Estimates, from a fitted model

# ML-estimated band gap [eV]
Sr3Pr4ZnSO9 = 3.84
PbBiO2I0.8Cl0.2 = 2.34
SbSe1.9S0.1 = 1.25
SrCu2O4 = 1.22
Rb2LiNbO4 = 5.09
SrCaY2O5 = 5.36
Ga0.75Rh0.25BiTeO6 = 2.52
SbC3SeI13 = 1.87
Na3FeSi2Hg3S10 = 2.33
Cs2MnH9 = 3.37
Hg6.75Pb0.75As4Cl6 = 1.85
Nd2Te0.95Sn0.05S2 = 2.10
Li2Rh0.9Cr0.1O3 = 0.67
Pb2Sn0.96Ir0.04SbO6.5 = 3.00
Hf2K2S14Sn4Zn3 = 2.06
MgIr7F24 = 2.28
Sc3Cu6As4Br3O19 = 2.62
NaBr0.95Cl0.05 = 6.93
Na0.25Li0.75ZnBO3 = 3.53
Cu2CdGeS0.1Se3.9 = 1.27
Cd0.94Pb0.06O = 2.63
Cs2GeSe3 = 2.35
NaS0.04N0.96O3 = 4.28
CsGd(SeO3)2 = 4.86